Estimates, from a fitted model

# ML-estimated bandgap [eV]; ML-estimated shear modulus [GPa]; ML-estimated formation energy [eV/atom]
ZrS1.66Se0.34 | 1.59, 26.0, -1.72
BaAg2GeTe4 | 0.93, 12.7, -0.60
Na0.3K0.7YbSe2 | 1.90, 20.6, -1.82
Ni0.96Zn0.04Rb3Se6 | 1.08, 9.3, -0.78
Cd0.5Zn0.5S0.14Se0.86 | 2.14, 21.4, -0.79
Tb3Ge2BiO10 | 3.61, 53, -2.78
Ba2MgP2 | 1.37, 21.7, -1.16
Ag2MgP2S6 | 2.72, 16.7, -0.56